Mo (Im-3m), dilute Sr solute by ML-r2SCAN → solution energy relative to the elemental solute 4.84 eV
Sb (R-3m), dilute Ga solute by ML-r2SCAN+rVV10 → solution energy relative to the elemental solute 0.24 eV
Hf (P63/mmc), dilute Bi solute by ML-r2SCAN → solution energy relative to the elemental solute -0.21 eV
Al (Fm-3m), dilute S solute by ML-r2SCAN → solution energy relative to the elemental solute 0.82 eV